* C2O6TiYb in P-1, triclinic: ML-r2SCAN plasma frequency 0.41 eV
* Cu2Fe2NiPt in P-6m2, hexagonal: ML-r2SCAN plasma frequency 5.69 eV